Surrogate-model predictions

InP (indium(III) phosphide), Ti(i) diffusion, 1+ charge state by ML-estimated HSE06 hybrid DFT -> migration barrier 1.34 eV
polar orthorhombic hafnium dioxide, As(i) diffusion, 1+ charge state by estimated HSE06 hybrid DFT -> migration barrier 1.48 eV